Properties predicted by machine learning for possibly hypothetical materials (not first-principles results)

[ML-r2SCAN with HSE06's shift] a-Se51Zn30Ge19 (remark: a learned potential made the glass; this method failed a lab check): predicted Tauc gap = 1.52 eV
[ML-r2SCAN with HSE06 band edges] Au3Cu/diamond(110) stack (remark: this method failed a lab check): electron barrier = 3.85 eV
[ML-r2SCAN+rVV10] strontium(001) bonded to V-terminated vanadium aluminum carbide (0001) (211 MAX type) (remark: this method failed a lab check): work of separation = 1.85 J/m²
[ML-r2SCAN+rVV10] bilayer GePHO3 (remark: this method failed a lab check): work of separation = 0.261 J/m²
[ML-r2SCAN+rVV10 with HSE06 band edges] hexagonal cadmium sulfide (11-20) contacted by bismuth(01-12) (remark: this method failed a lab check): electron barrier = 0.39 eV
[ML-r2SCAN+rVV10] In13GdTeSe20 (No. 1): formation energy = -0.72 eV per atom
[ML-DFT-r2SCAN] UPb3Na2S6 (No. 12): shear modulus = 23.4 GPa
[ML-DFT-r2SCAN] BaAlBO3F2 (No. 190): static dielectric constant = 8.5
[ML-DFT-r2SCAN] Dy3TaO7 (C2221): shear modulus = 87 GPa
[ML-DFT-HSE06] Cu2MnCrO6 (No. 14): predicted band gap = 1.21 eV
[ML-DFT-r2SCAN] AgCe3GeS7 (No. 173): static dielectric constant = 16.5
[ML-r2SCAN+rVV10] ULi5Se5 (No. 12): mean electron effective mass = 5.8 electron masses